Properties predicted by machine learning.

We ran ML-r2SCAN meta-GGA on Pb4Zr3GeO12 (space group No. 107) and found that its predicted energy band gap is 2.68 eV.
When Mo(110) on La2SiO5(−101) (X1 oxyorthosilicate structure) is calculated with ML-r2SCAN+rVV10 with HSE06 band edges, the electron barrier height is 2.23 eV.
When Cs2Cu3ScF12 (cesium copper scandium fluoride) (space group No. 12) is calculated with ML-r2SCAN meta-GGA, the plasma frequency is 1.15 eV.
We ran ML-r2SCAN meta-GGA on a neutral vacancy on the Ni sublattice in Zr-Ni-Ga compound ZrNiGa (space group No. 63) (μ_Ni at the Ni-rich limit) and found that its formation energy is 1.70 eV.
We ran ML-HSE06 hybrid DFT on Cd3O(SO4)2 (space group C2/c) and found that its predicted energy band gap is 4.53 eV.
We ran ML-r2SCAN with HSE06 band edges on a film of ScAs on Si (001) (remark: this method failed a lab check) and found that its electron barrier height is 0.25 eV.
We ran ML-r2SCAN meta-GGA on the Nb-Mo-Mn compound NbMoMn4 (space group No. 216) and found that its predicted energy band gap is 0.00 eV.
When the Y-Ga-Mg compound YGaMg4 (space group No. 71) is calculated with ML-r2SCAN meta-GGA, the plasma frequency is 4.39 eV.